# Properties predicted by machine learning for known or invented materials

| formula | space group | functional | stiffness matrix element C<sub>13</sub> [GPa] |
|---|---|---|---|
| Mg3Hg2S5 | C2/m | ML-r2SCAN+rVV10 and r2SCAN | 41 |
| Al<sub>2</sub>Ag<sub>2</sub>As<sub>3</sub>S<sub>12</sub>N | C2, no. 5 | ML-r2SCAN+rVV10 | 15 |
| BaPt<sub>3</sub>Al<sub>2</sub> | P6/mmm, no. 191 | ML-r2SCAN meta-GGA | 93 |
| VPt<sub>8</sub> | P-3, no. 147 | ML-r2SCAN meta-GGA | 211 |
| Zr<sub>2</sub>Ti<sub>9</sub>MnRu<sub>2</sub>Pt<sub>6</sub> | P4/mmm, no. 123 | ML-r2SCAN meta-GGA | 137 |
| La<sub>2</sub>Cu<sub>2</sub>O<sub>5</sub> | Cmcm, no. 63 | ML-r2SCAN+U | 96 |
| BaAg<sub>2</sub>SnO<sub>4</sub> | I222, no. 23 | ML-r2SCAN+rVV10 | 58 |
| Mg4O(PO4)2 | P21 | ML-r2SCAN meta-GGA | 61 |
| TaNiRhPd | Pmmm | ML-r2SCAN meta-GGA | 192 |
| LaYAlFe | P4mm, no. 99 | ML-r2SCAN meta-GGA | 43 |
| Sc<sub>2</sub>Ti<sub>4</sub>FeMo<sub>5</sub>Pd | P4/mmm, no. 123 | ML-r2SCAN meta-GGA | 98 |
| Pd<sub>3</sub>Al<sub>2</sub> | Pnma, no. 62 | ML-r2SCAN meta-GGA | 121 |